These notes report only estimates from a machine-learned model of what the named methods would give, not calculations or measurements. Some random noise has been added.

The surrogate HSE06 value of the binding energy (positive if they attract) (between neutral defects) for Be on Al's site next to interstitial C in zinc-blende AlAs (F-43m) is 1.57 eV.
In the case of molybdenum at an interstitial site adjacent to a bismuth-for-boron substitution (Moᵢ–Bi(B)) in zinc-blende boron arsenide, the association energy for neutral pair from neutral constituents (positive if bound) from surrogate HSE06 is 0.2 eV.
For a single Ni adatom next to Sr at a site normally held by Mo in molybdenum diselenide monolayer, the pair binding energy (neutral charge states, negative if unbound) at the surrogate HSE06 level of theory is about 1.91 eV.
The binding energy of the complex (energy cost of separating the pair) for neutral pair from neutral constituents for W on Ti's site next to interstitial Sc in anatase TiO2 (I41/amd), according to surrogate HSE06, is 1.5 eV.
The surrogate HSE06 value of the binding energy of the complex (neutral defects, > 0 is attractive) for a complex of manganese substituting for silicon and a scandium interstitial in β-silicon nitride is about 5.3 eV.
Question: For F on S's site next to vanadium on Zn's site in zinc-blende ZnS (F-43m), what is the binding energy of the complex (isolated defects minus complex) for neutral pair from neutral constituents in surrogate HSE06? Answer: 0.9 eV.
Next is interstitial Ag next to interstitial Pd in 3C-SiC (F-43m), where surrogate HSE06 puts the binding energy E_b (positive = bound) for neutral defects at 2.9 eV.
For the E_b for neutral defects (isolated defects minus complex) of Te-site As complexed with Te-site As (AsTe–AsTe) in cadmium telluride, surrogate HSE06 yields about 0.6 eV.
In this work, the E_bind for neutral defects (isolated defects minus complex) for the Nbᵢ-Tiᵢ associate in rutile GeO₂ at the surrogate HSE06 level is 0.6 eV.
Estimated pair binding energy (neutral defects, energy released on pairing) for N_O-Se_O in rutile tin dioxide (surrogate HSE06): 0.63 eV.
Surrogate HSE06 predicts the pair binding energy for Te at a site normally held by S directly beside the Hf adatom in molybdenum disulfide monolayer (remark: all defects neutral) to be -0.9 eV.
For reference, the surrogate HSE06 binding energy E$_b$ (isolated defects minus complex) for neutral defects for In on Zr's site next to La on Zr's site in ZrSiO4 (I41/amd) is 0.37 eV.
This section concerns a Co interstitial next to a Ni atom occupying an Al lattice site in corundum (alumina), whose E_b (neutral pair from neutral constituents, positive = bound) in surrogate HSE06 is about 2.60 eV.
The binding energy (positive if they attract) (between neutral defects) that surrogate HSE06 assigns to the (V(Zn)–Sc(Zn)) defect complex in wurtzite zinc(II) oxide (P6_3mc, #186) is 2.8 eV.
With the surrogate HSE06 functional, the E_bind (neutral pair from neutral constituents, positive means attraction) for the Pd_i-V_W complex in tungstenite (tungsten disulphide) (P6_3/mmc) works out to 3.19 eV.
With the surrogate HSE06 functional, the Eb (energy released on pairing) for neutral defects for As on O's site next to Mg on N's site in Si2N2O (Cmc21) works out to 1.8 eV.
